Neural-network predictions for materials that may not exist (not first-principles results):

ML-r2SCAN+rVV10 gives the interface between Pd(001) and N-terminated TaN(0001) (tungsten carbide structure) (remark: this method failed a lab check) a work of separation of 3.0 J m⁻².